crystal & symmetry & system & method & remark & result \\
\hline
orthorhombic perovskite GaGdO$_{3}$ & - & v$_{\mathrm{Gd}}$ migration, ion charge: 3, path: the easiest & ML-r2SCAN on a learned potential's paths & - & barrier height for migration 3.83 eV \\
Mg2Sc12Al3Ga4Rh3 & R-3m & (01-12) surface & ML-r2SCAN & - & work function φ 3.38 eV \\
ZnIn2GeAs4 & I-42m & Zn migration by the vacancy mechanism, charge: 3, path: the easiest & ML-r2SCAN+rVV10 on a learned potential's paths & - & barrier height for migration 1.98 eV \\
ordered Ba$_{0.2}$Sr$_{0.8}$O(1 2 1) slab & I4/m & - & ML-r2SCAN & - & ionization potential (IP) 3.56 eV \\
GaCaB$_{3}$O$_{7}$ & Cmme & - & ML-r2SCAN & without LO-TO splitting & highest phonon wavenumber at q = 0 (without LO–TO splitting) 1231 1/cm \\
InScBa$_{2}$Se$_{5}$ & Cmc2$_{1}$ & - & ML-r2SCAN and r2SCAN+rVV10 & - & high-frequency dielectric constant 6.42 \\
CrSr–Al$_{2}$O$_{3}$ interface & - & - & ML-r2SCAN & a learned potential made the glass; this method failed a lab check & eWF 3.31 eV \\
In$_{3}$Ti$_{6}$Se$_{6}$S$_{10}$(4 0 1) slab & C2/m & - & ML-PBEsol & - & work function φ 5.40 eV \\
Fe6Si5 & Ibam & neutral Si vacancy, Si-rich & ML-r2SCAN & - & defect formation energy 1.41 eV \\
ThBi$_{6}$O$_{12}$ & P1 & point defect v$_{\mathrm{O}}$ & ML-HSE06 & further charges may be stable & transition level ε(+/0) measured from the VBM 1.83 eV \\
V$_{4}$Sc$_{3}$LaO$_{16}$ & Pmmm & - & ML-r2SCAN & - & total (electronic + ionic) dielectric constant 17.5 \\
amorphous Al48B33Si19 oxynitride with 50% N & - & - & ML-r2SCAN & a learned potential made the glass & static dielectric constant 7.6 \\
La$_{4}$SiTeS$_{2}$ & P2/m & - & ML-r2SCAN+rVV10 & without LO-TO splitting & highest phonon wavenumber at q = 0 (without LO–TO splitting) 264 1/cm \\
Pr6WO12 & R-3 & Pr and W on each other's sites, charge: 0 & ML-r2SCAN & - & energy cost of swapping two nearby atoms 1.95 eV \\
FeAlSi4O11 & P1 & neutral O vacancy, O-rich & ML-r2SCAN+U & - & defect formation energy 4.60 eV \\
a-S-As-Ge (15 at.% As and 11 at.% Ge, balance S) & - & - & ML-r2SCAN+D3 & a learned potential made the glass & estimated band gap excluding tail states 2.33 eV \\